## Nb<sub>2</sub>SbTe<sub>2</sub>P in Pm
ML-r²SCAN+rVV10 results
estimated band gap: 0.00 eV

## Ti2V3Pa4 in P4/nbm
ML-r2SCAN results
estimated band gap: 0.00 eV

## RhSbO in P213
ML-r2SCAN results
estimated band gap: 0.85 eV

## SrMn<sub>6</sub>Co<sub>4</sub> in P-6m2
ML-r2SCAN results
estimated band gap: 0.00 eV